Estimates for ideal, clean interfaces

compound & functional & remark & work of separation [J m-2] \\
\hline
Pm-3m NdZn(100) on Fd-3m HfW2(110) & ML-r²SCAN+rVV10 & - & 3.6 \\
Ag(001) on Si$_{2}$N$_{2}$O(110) & ML-r²SCAN+rVV10 & this method failed its lab check & 1.2 \\
IrO$_{2}$(100)/Li$_{2}$Te(111) interface & ML-r²SCAN+rVV10 & this method failed a lab check: work of separation & 1 \\
Mg(0001)/TiAl$_{3}$(112) interface & ML-r²SCAN+rVV10 & - & 1.8 \\
Ti$_{2}$C(100)/VTc(110) interface & ML-r²SCAN+rVV10 & - & 4.2 \\
K(110)/CeO$_{2}$(110) interface & ML-r²SCAN+rVV10 & this method failed a lab check: work of separation & 1 \\
Fm-3m Pt(111) on Pm-3m Ti3AlC(100) & ML-r²SCAN+rVV10 & - & 5.3 \\
Y$_{2}$BiO$_{2}$(103)/Th(100) interface & ML-r²SCAN+rVV10 & - & 1.6 \\
Fe$_{2}$B(211)/NbTe$_{2}$(20$\bar{1}$) interface & ML-r²SCAN+rVV10 & - & 1.1 \\
Pm-3m MgAu(111) on C2/m Gd3BiO3(20-1) & ML-r²SCAN+rVV10 & this method failed a lab check: work of separation & 1.8 \\
AlF$_{3}$(11$\bar{2}$0)/SrZnO$_{2}$(001) interface & ML-r²SCAN+rVV10 & - & 1.6 \\
Pnma Bi2S3(100) on P-43m Cu3TaSe4(110) & ML-r²SCAN+rVV10 & - & 0.5 \\
Nb$_{3}$Pt(100)/HfSe$_{3}$(001) interface & ML-r²SCAN+rVV10 & this method failed a lab check: work of separation & 2.3 \\
PbS(110)/cubic C(110) interface & ML-r²SCAN+rVV10 & - & 1.5 \\
Pmmn CuTe(001) on I41/amd YSi2(001) & ML-r²SCAN+rVV10 & - & 0.4 \\
CuAu(101) on LaGaO3(100) (orthorhombic perovskite structure) & ML-r²SCAN+rVV10 & this method failed a lab check: a work of adhesion's change between two substrates & 1 \\
ScRh$_{3}$(110)/CuAlSe$_{2}$(110) interface & ML-r²SCAN+rVV10 & this method failed a lab check: work of separation & 2.4 \\
YB$_{4}$(100)/RuAl(111) interface & ML-r²SCAN+rVV10 & - & 4.5 \\
AgIn$_{5}$Se$_{8}$(001)/CrN(100) interface & ML-r²SCAN+rVV10 & - & 0.8 \\
Cmcm TiSi2(001) on P42/mnm IrO2(101) & ML-r²SCAN+rVV10 & - & 4.3 \\
NiAl(111)/ThNi$_{2}$(0001) interface & ML-r²SCAN+rVV10 & - & 4.7 \\
HgPo(110)/Ti$_{5}$Si$_{3}$(10$\bar{1}$0) interface & ML-r²SCAN+rVV10 & - & 2.6 \\
W$_{2}$B(101)/Li$_{3}$Sb(100) interface & ML-r²SCAN+rVV10 & this method failed a lab check: work of separation & 2.4 \\
Au(111)/VIr$_{3}$(110) interface & ML-r²SCAN+rVV10 & - & 3.3 \\